Approximate values: calculated results with some random noise added.

If approximate HSE06 + SOC is used for the AlAs/GaAsP (P content 75%) heterojunction, (001) orientation, at the in-plane lattice constant of GaAs, the resulting Ev(AlAs) - Ev(GaAs0.25P0.75) is about -0.4 eV.
Note that the approximate HSE06 + SOC Ev(Si0.5Ge0.5) - Ev(Si0.75Ge0.25) for the SiGe (Ge content 50%)/SiGe (Ge content 25%) heterojunction, (110) orientation, at the in-plane lattice constant of Si is about 0.26 eV.
Approximate HSE06 + SOC | GaSb/Al0.375Ga0.625As0.0625Sb0.9375 on GaSb(001) | Ev(GaSb) - Ev(Al0.375Ga0.625As0.0625Sb0.9375) | about 0.04 eV
Entry for the GaAsSb (Sb content 6.25%)/InGaP (In content 31.25%) heterojunction, (001) orientation, at the in-plane lattice constant of GaAs: approximate HSE06 + SOC Ev(GaAs0.9375Sb0.0625) - Ev(In0.3125Ga0.6875P) = about 0.60 eV.
In approximate HSE06 + SOC, the Ev(ZnSe0.375Te0.625) - Ev(InP) associated with ZnSe0.375Te0.625/InP on InP(110) is 0.03 eV.
We consider the AgSbO3/KNb0.5Sb0.5O3 heterojunction, (001) orientation, at the in-plane lattice constant of SrTiO3, for which the approximate dielectric-dependent hybrid + SOC Ev(AgSbO3) - Ev(KNb0.5Sb0.5O3) is 1.31 eV.
For GaAs0.875Sb0.125/AlAs on GaAs(110), the Ev(GaAs0.875Sb0.125) - Ev(AlAs) expected from approximate HSE06 + SOC is 0.65 eV.
When the BaTiO3/K0.5Na0.5SbO3 heterojunction, (001) orientation, at the in-plane lattice constant of SrTiO3 is treated with approximate dielectric-dependent hybrid + SOC, the Ev(BaTiO3) - Ev(K0.5Na0.5SbO3) is about 0.96 eV.
Density functional theory with approximate HSE06 + SOC puts the Ev(In0.25Al0.75As0.6875Sb0.3125) - Ev(In0.4375Al0.5625As) for the In0.25Al0.75As0.6875Sb0.3125/InAlAs (In content 43.75%) heterojunction, (001) orientation, at the in-plane lattice constant of In0.5Al0.5As at about 0.23 eV.
Turning to the InGaAs (In content 93.75%)/InGaAs (In content 81.25%) heterojunction, (001) orientation, at the in-plane lattice constant of InAs, the approximate HSE06 + SOC Ev(In0.9375Ga0.0625As) - Ev(In0.8125Ga0.1875As) amounts to -0.1 eV.
According to approximate HSE06 + SOC, the Ev(GaAs0.9375P0.0625) - Ev(AlAs) for the GaAsP (P content 6.25%)/AlAs heterojunction, (001) orientation, at the in-plane lattice constant of GaAs0.9375P0.0625 equals about 0.60 eV.
The entry for Al0.1875Ga0.8125As0.0625Sb0.9375/In0.8125Al0.1875As0.75Sb0.25 on In0.9375Ga0.0625As(001) records the approximate HSE06 + SOC Ev(Al0.1875Ga0.8125As0.0625Sb0.9375) - Ev(In0.8125Al0.1875As0.75Sb0.25) as about 0.27 eV.
The approximate HSE06 + SOC number for the Ev(GaSb) - Ev(AlP0.125Sb0.875) of the GaSb/AlPSb (Sb content 87.5%) heterojunction, (001) orientation, at the in-plane lattice constant of InAs is 0.32 eV.
The short answer is that the approximate HSE06 + SOC Ev(GaAs) - Ev(ZnSe0.75Te0.25) for GaAs/ZnSe0.75Te0.25 on GaAs(110) is 0.46 eV.
For the Ev(Ba0.5Pb0.5HfO3) - Ev(BaZrO3) for Ba0.5Pb0.5HfO3/BaZrO3 on BaZrO3(001), the approximate dielectric-dependent hybrid + SOC value is 0.7 eV.
